Estimates, from a fitted model

Columns: ML-estimated in-plane lattice constant [Å]; ML-estimated volume per atom [Å³/atom]; ML-estimated Debye temperature [kelvins]; ML-estimated formation enthalpy per atom [eV/atom]
Hf2.82Zr0.18SiC2 (P6_3/mmc, no. 194), 3.263 14.36 467 -0.99
In1.6Ga0.4O3 (Ia-3, no. 206), 9.65 12.33 444 -1.99
BiGa2Se4 (P4/nnc), 8.40 26.7 192 -0.62
Ba1 Fe1 O7 P2 Sb1 (I4_1/a, no. 88), 8.02 14.81 335 -2.37
Ba1 Fe1 Ge1 (P4/nmm, no. 129), 4.318 25.6 193 -0.38
B3 P1 (Pm-3n, no. 223), 5.962 9.96 1040 -0.35
Sm5Fe2B6 (R-3m), 5.635 15.61 375 -0.49
Lu1 Pd1 Sn1 (P6_3mc, no. 186), 6.54 20.8 249 -0.92